Calculated results with some random noise added

1. ZnGaInO₄ (P2/m, monoclinic), Hf–vacancy defect pair (HfIn–VGa), an ordered alloy: approximate HSE06 (remark: Hf_In–v_Ga can rearrange into a lower defect) (2-/-) defect level above the top of the valence band 1.47 eV
2. hexagonal GaN, O–vacancy defect pair (ON–VGa): approximate HSE06 (0/+) defect level above the top of the valence band 0.61 eV
3. GaSb (F-43m), Fe migration by the interstitial mechanism, zinc-blende, charge +1, unpaired electrons: 3: approximate r2SCAN (remark: The search reached its limit of time before it had tried every likely hop, so a lower path is likelier than usual; The lowest form's or the saddle's largest moves, in the smaller cell and then in HSE06, add up to over 0.8 Å, so HSE06's value is less sure) three-dimensional migration energy 0.39 eV
4. rutile SnO₂ (P4₂/mnm, tetragonal), N–Zn defect pair (NO–ZnSn): approximate HSE06 association energy (isolated defects minus complex) for (N_{O}–Zn_{Sn}) (q = 0) formed from N_{O} (q = 0) + Zn_{Sn} (q = 0) 2.21 eV
5. cubic BAs (F-43m), Be on B's site next to a vacancy of B: approximate HSE06 (3-/2-) defect level below the bottom of the conduction band 0.2 eV
6. diamond cubic Si (Fd-3m, cubic), Bi–Ni defect pair (Bi_{Si}–Niᵢ): approximate HSE06 association energy (isolated defects minus complex) for neutral defects -0.5 eV
7. bixbyite In2O3 (Ia-3), N on O's site next to Zn on In's site: approximate HSE06 (+/2+) defect level above the top of the valence band 1.89 eV
8. zinc-blende ZnSe, migration of the In interstitial, q=+3: approximate r2SCAN three-dimensional migration energy 1.41 eV